## F5H6N4OW (space group C2/c)
ML-r2SCAN+rVV10 results
valence-band separation Ev1 − Ev2: 0.02 eV

## CuNaPrCeO5 (space group P4/nmm, no. 129)
ML-r²SCAN results
phonon free energy at 600 K: -83 meV per atom